Surrogate-model predictions

rhombohedral lanthanum aluminate, S_i diffusion, q = +2 / surrogate hybrid DFT (HSE06) / migration barrier 1.75 eV
corundum (alumina), (N_O–Be_Al) defect complex / surrogate hybrid DFT (HSE06) / pair binding energy (energy released on pairing) for Be_Al′ + N_O• ⇌ (Be_Al–N_O)× 1.17 eV
monoclinic gallium oxide, (O_i–P_O) defect complex / estimated hybrid DFT (HSE06) (remark: shallow levels aren't counted) / (+/-) CTL above the VBM 3.21 eV
hexagonal gallium nitride, (N_i–Nb_Ga) defect complex / ML-predicted hybrid DFT (HSE06) (remark: shallow levels aren't counted) / (2+/+) CTL above the VBM 1.12 eV
diamond-cubic silicon, Ga_i diffusion, q = -1 / surrogate DFT (r2SCAN) / migration barrier 0.89 eV
ceria (CeO2) (Fm-3m), (Cu_i–C_O) defect complex / ML-predicted hybrid DFT (HSE06) (remark: shallow levels aren't counted) / (7+/5+) CTL below the CBM 1.79 eV
sphalerite zinc telluride, (I_Te–Ge_Zn) defect complex / ML-predicted hybrid DFT (HSE06) / pair binding energy (energy released on pairing) for Ge_Zn•• + I_Te• ⇌ (Ge_Zn–I_Te)••• -0.85 eV
monoclinic hafnium oxide (P2_1/c), (O_i–La_Hf) defect complex / surrogate hybrid DFT (HSE06) / pair binding energy (energy released on pairing) for La_Hf′ + O_i•• ⇌ (La_Hf–O_i)• 1.25 eV